Estimates, from a fitted model

Columns: ML-estimated band gap [eV]; ML-estimated highest optical mode frequency [cm⁻¹]
Na6Ta1.74Nb2.26S22: 1.89 505
Cs0.25Rb0.75I: 5.72 78.9
Ti0.95V0.05O2: 3.11 827
Sr0.96Eu0.04GdCuSe3 (Pnma, no. 62): 2.00 202
Na2SiS3: 3.76 593
K2Gd2Sb2S9: 1.97 379
LaSbSeS (I-42d, no. 122): 0.88 281
Ge3O0.1As1.9: 0.84 323